| formula | functional | remark | work of adhesion [J m⁻²] |
|---|---|---|---|
| double-layer TiGeTe | ML-r2SCAN+rVV10 | this method failed a lab check | 0.462 |
| double-layer VF$_2$ | ML-r2SCAN+rVV10 | this method failed a lab check | 0.278 |
| double-layer La$_2$TeNi$_2$ | ML-r2SCAN+rVV10 | this method failed a lab check | 0.381 |
| bilayer ScAgP2Se6 | ML-r2SCAN+rVV10 | this method failed a lab check | 0.253 |